# Predictions of a model fitted to DFT for known or invented materials

Calculations on BaAuGa intermetallic [P4/nmm] with ML-DFT (r2SCAN) yield an imaginary part of the dielectric constant due to interband transitions at 0.75 eV of 25.4.
Calculations on Y3Ag3Pd2 [Pmmm] with ML-DFT (r2SCAN) yield an imaginary part of the dielectric constant due to interband transitions at 0.75 eV of 42.6.
With ML-DFT (r2SCAN), we obtain for La₂Ag₃Au₄ intermetallic [C2/m] an imaginary part of the dielectric constant due to interband transitions at 0.75 eV of 46.8.
Calculations on CoRh₄Ga₄ intermetallic [I4/mmm] with ML-DFT (r2SCAN) yield an imaginary part of the dielectric constant due to interband transitions at 0.75 eV of 32.7.
With ML-DFT (r2SCAN), we obtain for Ca₂Au₃Sb (calcium gold antimonide) [Pmm2] an imaginary part of the dielectric constant due to interband transitions at 0.75 eV of 14.1.
Calculations on O3RhIr2In3 [P-62m] with ML-DFT (r2SCAN) yield an imaginary part of the dielectric constant due to interband transitions at 0.75 eV of 19.7.
Calculations on TmRuSi [Pnma] with ML-DFT (r2SCAN) yield an imaginary part of the dielectric constant due to interband transitions at 0.75 eV of 29.5.
With ML-DFT (r2SCAN), we obtain for NbAg₈ intermetallic [I4/mmm] an imaginary part of the dielectric constant due to interband transitions at 0.75 eV of 58.
With ML-DFT (r2SCAN), we obtain for La₂IrPt intermetallic [P2₁/m] an imaginary part of the dielectric constant due to interband transitions at 0.75 eV of 12.4.
With ML-DFT (r2SCAN), we obtain for La₄AgZn₃ intermetallic [P4/mmm] an imaginary part of the dielectric constant due to interband transitions at 0.75 eV of 36.3.
With ML-DFT (r2SCAN), we obtain for Cs₈In₂₃Sn₂₃ intermetallic [F4̄3m] an imaginary part of the dielectric constant due to interband transitions at 0.75 eV of 19.5.
With ML-DFT (r2SCAN), we obtain for Ba₄Sr₄Pr₆MgZr₈ [Cm] an imaginary part of the dielectric constant due to interband transitions at 0.75 eV of 47.6.
Calculations on ZrPdPtZn [F-43m] with ML-DFT (r2SCAN) yield an imaginary part of the dielectric constant due to interband transitions at 0.75 eV of 65.
With ML-DFT (r2SCAN), we obtain for LaCaMg₂In₄ intermetallic [R3̄m] an imaginary part of the dielectric constant due to interband transitions at 0.75 eV of 52.
Calculations on Ag2GeSbS4 [Pmn21] with ML-DFT (r2SCAN) yield an imaginary part of the dielectric constant due to interband transitions at 0.75 eV of 7.4.
Calculations on Cr₄CuGe (chromium copper germanide) [P4/mmm] with ML-DFT (r2SCAN) yield an imaginary part of the dielectric constant due to interband transitions at 0.75 eV of 24.3.